Surrogate-model predictions

4H-SiC [P63mc], Mg on C's site next to S on C's site / surrogate HSE06 hybrid DFT (remark: shallow levels aren't counted) / (2+/+) thermodynamic transition level above the valence band edge: 0.84 eV